These notes report only estimates from a machine-learned model of what the named methods would give, not calculations or measurements. Some random noise has been added.

Note on indium-site gallium paired with oxygen-site selenium in bixbyite In2O3: pairing energy (positive if bound) for neutral pair from neutral constituents with ML-predicted hybrid DFT (HSE06) is 0.7 eV.
The ML-predicted hybrid DFT (HSE06) number for the binding energy (positive if they attract) (between neutral defects) of the F$_{\mathrm{i}}$-Ba$_{\mathrm{B}}$ associate in cubic boron arsenide (F$\bar{4}$3m) is about 2.06 eV.
For Ti on B's site next to interstitial Li in cubic BAs (F-43m), we find the ML-predicted hybrid DFT (HSE06) binding energy Eb (neutral pair from neutral constituents, positive means attraction) to be 1.21 eV.
If you need the defect-pair binding energy for a pair of adjacent defects in WS₂ monolayer comprising a single sulfur adatom and one manganese atom adsorbed on the sheet (remark: all defects neutral), ML-predicted hybrid DFT (HSE06) gives 3.5 eV.
In the ML-predicted hybrid DFT (HSE06) description of the Hf-Ru pair (Hf_Cu–Ru_i) in cuprite Cu2O, the binding energy (positive if they attract) (between neutral defects) is 2.6 eV.
The short answer is that the ML-predicted hybrid DFT (HSE06) binding energy (positive if they attract) (between neutral defects) for Br replacing Se complexed with the Ti interstitial in 2H-WSe2 (P63/mmc, hexagonal) is about 0.20 eV.
With the ML-predicted hybrid DFT (HSE06) functional, the binding energy (> 0 is attractive) for neutral defects for interstitial Ag next to interstitial Mn in anatase TiO2 (I41/amd) works out to about 0.4 eV.
We report the ML-predicted hybrid DFT (HSE06) binding energy (positive if they attract) (between neutral defects) for an interstitial Mo atom paired with a substitutional Li impurity at the Al site in rhombohedral AlLaO3 as about 7.1 eV.
Applied to a Pt_Ga-Ta_i pair in monoclinic gallium sesquioxide, ML-predicted hybrid DFT (HSE06) gives the pairing energy (positive if bound) for neutral defects as about 2.7 eV.
